AgCoFe$_2$ [P4/mmm, #123], (103) face; ML-r²SCAN+rVV10; surface formation energy 2.09 J/m2
largely disordered Mn$_3$V/a-Al$_2$O$_3$; ML-r²SCAN (remark: a learned potential made the glass; this method failed a lab check); metal gate effective work function 4.12 eV
La(111) on K-ended KMgF3(001) (cubic perovskite structure); ML-r²SCAN+rVV10 with HSE06 band edges; Schottky barrier Φ$_n$ 2.50 eV
RhCaSi$_2$ [P2$_1$/c, #14], (100) face; ML-r²SCAN; work function 2.86 eV
Fe$_6$Zn$_3$Ca$_9$TeO$_{20}$ [I4/mmm, #139], absolute temperature 300 K; ML-r²SCAN+U; lattice thermal conductivity κ$_{pure}$ of isotopically pure material 2.83 W/m-K
LiBaSb [Pnma], (001) surface, from the bulk band edges; ML-HSE06; ionization potential (IP) 2.28 eV
Y3Hf8Mn2Fe27 [Cmm2], (110) surface; ML-BEEF-vdW, on RPBE's structures; H adsorption energy (BEEF-vdW) -0.78 eV
Mn5Ge3PdRu [I4/mmm], neutral Pd vacancy, Pd-rich; ML-r²SCAN; E$_f$ 1.31 eV
Pt$_2$AgS$_4$ [P2/m, #10]; ML-r²SCAN; static relative permittivity 15.9
P$_{11}$H$_7$ClO$_3$ [P$\bar{1}$, #2]; ML-r²SCAN+rVV10; valence-band hole effective mass 3.01 m0
amorphous SiO$_2$/HfO$_2$ stack with a layer of ytterbium oxide; ML-r²SCAN (remark: a learned potential made the glass; this method failed a lab check; the HfO2 is largely crystalline); V$_t$ shift -0.253 V
fcc palladium, Sb as a dilute alloying solute; ML-r²SCAN; solution energy relative to the elemental solute -1.73 eV
RuHf$_3$ [Immm, #71]; ML-r²SCAN; shear modulus μ 77 GPa
SnIn [Fm$\bar{3}$m, #225], one indium and one tin atom with their lattice sites swapped, charge: 0; ML-r²SCAN+rVV10; E$_f$ (close antisite pair) 0.19 eV
crystalline Hf$_3$AlC$_4$/a-SiO$_2$; ML-r²SCAN (remark: a learned potential made the glass); unrelaxed W$_{sep}$ 2.26 J/m2
Ca3Au on InGaAs2(110); ML-r²SCAN; specific interfacial energy -1.57 J/m2
Gd$_2$NCl$_3$ [P$\bar{1}$, #2]; ML-r²SCAN+rVV10 (remark: without LO-TO splitting); ω$_{max}$(Γ) 658 cm^-1
amorphous Ge26P12S34Se28; ML-r²SCAN with HSE06's shift (remark: a learned potential made the glass; this method failed a lab check); estimated band gap energy by the Tauc method 1.86 eV
Ba21Ca3TaMn7O40 [P63/mmc]; ML-r²SCAN+U; shear modulus μ 45.9 GPa
Ga(010) deposited on CaZrO$_3$(001); ML-r²SCAN+rVV10 with HSE06 band edges; Schottky barrier Φ$_n$ 1.61 eV
MgCaSi$_2$ [Pnma, #62]; ML-r²SCAN; estimated band gap E$_g$ 0.00 eV
TiCr$_3$Mg$_2$S$_8$ [R$\bar{3}$m, #166], (0001) face; an ML model of the study of adsorption in HSE06+D4 (starting from r²SCAN's structures); energy of adsorption of hydrogen from D4-corrected HSE06 -0.17 eV
CaO(100)/Zn$_3$Mo$_2$O$_9$(101); ML-r²SCAN+rVV10 (remark: this method failed a lab check); work of separation 0.90 J/m2
Zn$_2$SnO$_4$(001) [spinel (100)]/ZnSnF$_6$(01$\bar{1}$2) interface; ML-r²SCAN+rVV10 with HSE06 band edges; VBM of Zn$_2$SnO$_4$ relative to ZnSnF$_6$ 3.18 eV